# Predictions of a model fitted to DFT for possibly hypothetical materials

compound	space group	case	theory	remark	result
β-Al0.25In0.25Ga1.5O3/β-Al1.5In0.25Ga0.25O3 (substrate: β-AlGaO3(001))	-	-	an ML model of a dielectric-dependent hybrid + SOC	this method failed a lab check	hole barrier from the first layer into the second 0.32 eV
triclinic MnSc2Si	P-1, No. 2	-	ML-r2SCAN	-	estimated band gap 0.00 eV
tetragonal HgAg2SiTe4	I-4, No. 82	-	ML-r²SCAN+rVV10	-	shear modulus 13.8 GPa
monoclinic K6Si2O7	P21/c, No. 14	C substitutional on O, Δμ at the growth limit of lowest defect ΔHf	ML-r²SCAN with HSE06 band edges	further charges may be stable	formation energy with Fermi level in mid gap 3.22 eV
P6/mmm YGa2(10-11) on Fd-3m Si(100)	-	-	ML-r²SCAN+rVV10	this method failed a lab check	work of separation 2.06 J/m²
MgNi3O4	Pm-3m	neutral O vacancy, O-rich	ML-r²SCAN+U	-	formation energy 4.93 eV
Pb3Nb gate on alumina, with 4.5 O/nm² at the interface	-	-	ML-r2SCAN	a learned potential made the glass; this method failed a lab check	effective work function 4.66 eV
a-As23Ge46In31	-	-	ML-r²SCAN+rVV10	a learned potential made the glass	formation energy -0.02 eV/atom
hexagonal Mo7TcScC4	P63/mmc, No. 194	(0001) facet	ML-r2SCAN	-	work function 3.48 eV
In0.25Ga0.75Sb/In0.6875Ga0.3125As0.6875P0.3125 (substrate: InP(001))	-	-	ML-HSE06 + SOC	this method failed a lab check	electron barrier from the first layer into the second -0.64 eV
Ba3AgTa2O9	C2/m	-	ML-r2SCAN	-	formation energy -2.88 eV/atom
tetragonal Rb2GeBr4F2	I4/mmm, No. 139	(101) facet	ML-RPBE	-	adsorption energy of C by RPBE 4.80 eV
monoclinic Be2Ba2IBrF6	C2/c, No. 15	-	ML-r²SCAN+rVV10	-	hole mass 2.84 m_e
film of LaPt5 on gallium antimonide (100)	-	-	ML-r²SCAN with HSE06 band edges	this method failed a lab check	electron barrier 0.40 eV
amorphous 27.2Ta2O5-45.6MgO-19.9Y2O3-7.4SiO2 (mol%)	-	-	an ML model of a learned potential	-	density 5.82 g/cm³
tetragonal MoAg6Al9TiSr24	P4/mmm, No. 123	-	ML-r2SCAN	-	bulk modulus 25.4 GPa